ML-r2SCAN+U shifted to the HSE06 gap gives GeV3(PO4)6 in R3 a long-wavelength limit of the optical refractive index n_∞ of 1.98.